Surrogate-model predictions for materials that may not exist (not calculations).

compound, space group, theory, remark, log-log slope of magnetic moment versus volume
Co3Bi7O13I, "R3c, No. 161", ML-r²SCAN+U, -, 0.06
ZnFe4Sn intermetallic, "F-43m, No. 216", ML-r²SCAN, -, 0.83
MoV2Se6 (molybdenum vanadium selenide), "C2/m, No. 12", ML-r²SCAN+rVV10, -, 1.52
LaHo2Al2Cr3O12, R32, ML-r²SCAN+U, 4f moments left out, 0.20